Formula	Symmetry	System	Method	Remark	Result
Cu3(SeO3)2Cl2	P-1, no. 2	-	ML-r²SCANh	-	optical permittivity ε_opt 3.75
Se	P3121, no. 152	Ba_{Se}	ML-HSE06	further charges may be stable	acceptor ionization energy (0/-) 0.93 eV
TiO2-terminated BaTiO3(001) (cubic perovskite structure)/Pt(111) interface	-	-	ML-r²SCAN+rVV10	this method failed a lab check	reversible work per unit area to separate the interface into two free surfaces 1.40 J/m^2
a-AlSiON (21.5 at.% Al, 16.2 at.% Si, 57.3 at.% O and 5 at.% N)	-	-	ML-r²SCAN	a learned potential made the glass	predicted bandgap with tail states 3.85 eV
Mg3Al4Cu2Sn5B6	Cm, no. 8	-	ML-PBEsol	-	resistivity ρ at 300 K 21.1 μΩ·cm
a-Ta-Nb-O (cation ratio Ta:Nb = 80:20)	-	-	ML-r²SCAN	a learned potential made the glass	ε(0) 20.3
ordered Mg0.75Hg0.25Se	Pmn21, no. 31	Se_{Hg}	ML-r²SCAN with HSE06 band edges	further charges may be stable	acceptor ionization energy (0/-) 1.99 eV
In0.5Ga0.5As0.9375Sb0.0625/InAlAs (In fraction 0.875) heterojunction grown on AlAs0.125Sb0.875(001)	-	-	ML-HSE06 + spin-orbit coupling	this method failed a lab check	conduction band discontinuity ΔE_c (positive if higher in In0.875Al0.125As) 0.10 eV
La	P63/mmc, no. 194	dilute Sc dopant	ML-r²SCAN	-	solution energy E_sol (elemental solute reference) 0.28 eV
WV2Si2	P4/mbm	V and W on each other's sites, charge: 0	ML-r²SCAN	-	formation energy of a close antisite pair -0.01 eV
4H-SiC channel with an amorphous Sn0.7Al0.3O1.5 dielectric	-	-	ML-r²SCAN with hybrid band edges	a learned potential made the glass; this method failed a lab check	conduction band discontinuity ΔE_c (positive if higher in Sn0.7Al0.3O1.5) -1.66 eV
MoSi2(001) [I4/mmm] on CuAlO2(01-12) [R-3m]	-	-	ML-r²SCAN+rVV10 with HSE06 band edges	this method failed a lab check	Schottky barrier height for electrons 1.52 eV
ordered BeAs0.5P0.5	P212121, no. 19	As vacancy (V_{As}) diffusion, ion charge: 3, path: the easiest	ML-r²SCAN on a learned potential's paths	-	activation energy for migration 1.55 eV
K2YNpTe4	Cc, no. 9	-	ML-DD-r²SCANH with spin-orbit coupling	-	predicted band-gap energy 1.75 eV
SrPtF6	Pm-3m	-	ML-r²SCAN	without LO-TO splitting	highest Γ-point phonon frequency 625 1/cm
Nb7Pt6C3	Cmmm, no. 65	-	ML-r²SCAN	-	compression modulus 250 GPa
AlInN2(100) [Pmc21] [wurtzite (11-20)] with a MgS(100) [Fm-3m] overlayer	-	-	ML-r²SCAN+rVV10 with HSE06 band edges	-	valence band discontinuity ΔE_v (positive if higher in MgS) -0.42 eV
Pb2BN2Cl	Pnma, no. 62	neutral V_{N}, μ_N at the N-rich limit	ML-r²SCAN	-	E_form 2.88 eV
FeGa2S5	Pnma, no. 62	-	ML-r²SCAN+rVV10	without LO-TO splitting	highest Γ-point phonon frequency 436 1/cm
Na3AsTeSe2	P21/c	-	ML-r²SCAN+rVV10	-	predicted band-gap energy 1.46 eV
CsNb2Te4	C2/m, no. 12	-	ML-r²SCAN+rVV10	-	rigidity modulus 17.4 GPa
V4RuAu2	I4/mmm	-	ML-r²SCAN	-	resistivity ρ at 300 K 45.0 μΩ·cm
La3Sc7Al6O24	P-3m1	-	ML-r²SCAN	-	optical permittivity ε_opt 4.15
VN(110) (rock salt structure)/TiN(001) interface	-	-	ML-r²SCAN+rVV10	this method failed a lab check	reversible work per unit area to separate the interface into two free surfaces 2.51 J/m^2
LaTiTaO6	C2, no. 5	Nb_{Ti}	ML-r²SCAN with HSE06 band edges	further charges may be stable	(+/0) level relative to the valence band maximum 4.08 eV
a-As-Se-Te (37 at.% Se and 20 at.% Te, balance As)	-	-	ML-r²SCAN+rVV10	a learned potential made the glass	formation energy E_f 0.03 eV atom⁻¹
copper in gold at 600 K	-	-	ML-r²SCAN	-	GB segregation free energy -0.15 eV
Tl(SH)F2·H2S	Cm	(110) surface	ML-r²SCAN+rVV10	-	surface energy σ 0.25 J/m^2
amorphous Si81Ge12Ti7 oxide	-	-	ML-r²SCAN with HSE06's shift	a learned potential made the glass; this method failed a lab check	predicted optical band gap (Tauc) 5.34 eV
ZnSnS	P3m1, no. 156	-	ML-r²SCAN+rVV10	without LO-TO splitting	highest Γ-point phonon frequency 277 1/cm
Hf2ZrO6 (103)	I41/amd, no. 141	-	ML-r²SCAN	-	ionization energy 7.06 eV
Na4Ti5Sb2WO18	P1, no. 1	-	ML-r²SCAN	-	heat of formation -2.63 eV atom⁻¹